formula, space group, theory, remark, result
La2Pd3In5, I41/acd, ML-r2SCAN, -, ρ0 × λ 26 ×10⁻¹⁶ Ω m²
sinoite-type Si2N2O(110)–NiAl(110) interface, -, ML-r2SCAN+rVV10, this method failed a lab check, W_adh (upper limit 2 × metal surface energy) 1.7 J/m²